ML-r²SCAN+rVV10 gives amorphous Ti0.78Si0.22O2 (remark: a learned potential made the glass) a Young's modulus E of 101 GPa.